hexagonal ordered Al0.75In2.25Te1.5S0.5 (P-6m2) by ML-DFT (r2SCAN) => shear modulus 11.9 GPa
rhombohedral Mn2Ca3Ga (R-3m) by ML-DFT (r2SCAN) => formation energy -0.10 eV per atom
interface of BaSnO3 with NaSbO3 on LaLu0.75Y0.25O3(001) by an ML model of a dielectric-dependent hybrid with spin–orbit coupling (remark: this method failed a lab check) => electron barrier from the first layer into the second -0.62 eV
tetragonal Cs2MgBr4 (P4/mnc) by ML-hybrid DFT (HSE06) => estimated band gap 5.14 eV
tetragonal ScAg8Al7Te16 (I-4) by ML-HSEsol => estimated band gap 2.10 eV
BaSrZrS4 (I4mm), (100) surface by ML-DFT (r2SCAN) => ionization energy 5.13 eV
monoclinic Nb2RhIrGe2 (Pm), Ge vacancy, optimal growth conditions for forming the defect by ML-r²SCAN with HSE06 band edges (remark: further charges may be stable) => formation energy with Fermi level in mid gap 3.95 eV
tetragonal Ca3ScV2In4Pt22 (I4/mmm) by ML-DFT (r2SCAN) => estimated band gap 0.00 eV
H4C5IN2ClO (P-1) by ML-r²SCAN, quasi-harmonic to first order => mean linear thermal expansion at 300 K by r2SCAN 24.1 10⁻⁶/K
interface of AlP1−xSbx (x = 0.9375) with InxGa1−xSb (x = 0.1875) on GaP0.3125Sb0.6875(001) by ML-HSE06 with spin–orbit coupling (remark: this method failed a lab check) => electron barrier from the first layer into the second -0.11 eV
monoclinic Sr5SnTe6(010) (C2/m) by ML-r²SCAN+rVV10 => surface energy 0.60 J/m²
tetragonal FeCo2Al3(001) (P4/mmm) by ML-DFT (r2SCAN) => work function 4.13 eV
RuZn3 on AlN (0001) by ML-r²SCAN with HSE06 band edges (remark: this method failed a lab check) => electron barrier 2.68 eV
GaAs (100) (F-43m) covered by OsP2 (101) (Pnnm) by ML-r²SCAN+rVV10 with HSE06 band edges => valence offset (film less substrate) -0.12 eV
crystalline Ru3Mo on amorphous ZrO2 with 2 O/nm² between them by ML-DFT (r2SCAN) (remark: a learned potential made the glass; this method failed a lab check) => effective work function 4.43 eV
amorphous Ca0.5Zr0.5O1.71S0.19 on Si by ML-r²SCAN with hybrid band edges (remark: a learned potential made the glass; this method failed a lab check) => electron barrier 1.58 eV